Values estimated by a neural network for possibly hypothetical materials.

We ran ML-r2SCAN meta-GGA on InSbTe (space group C2/m) and found that its effective mass of electrons is 0.23 m_0.
We ran ML-r2SCAN meta-GGA on Rb4Bi3AlSe8 (space group P1) and found that its effective mass of electrons is 0.6 m_0.
We ran ML-r2SCAN meta-GGA on TlZr3F15 (space group R-3c) and found that its effective mass of electrons is 1.4 m_0.
When SnSi2As4 (space group P-42m) is calculated with ML-r2SCAN+rVV10, the effective mass of electrons is 0.3 m_0.